formula & symmetry & method & remark & result \\
\hline
Sr$_2$Mg$_8$Zr$_2$MoO$_{17}$ & P$\bar{1}$ & ML-r²SCAN & - & optical permittivity ε$_{opt}$ 3.67 \\
amorphous Zn63Zr20Ga9Sn8 oxide & - & ML-r2SCAN+rVV10 & a learned potential made the glass & volumetric mass density 5.64 g/cm^3 \\